Estimates, from a fitted model

Caption: OsPSc unit cell. ML-estimated characteristic Debye temperature: 323 K.

entry: AlIr$_{2}$Zr | ML-estimated Debye characteristic temperature | 271 K

Ce$_{3}$Mo$_{4}$Pt$_{3}$'s room-temperature ML-estimated Debye temperature is 210 K.

Likewise, PrMn2B2C possesses an ML-estimated Debye temperature of 590 K.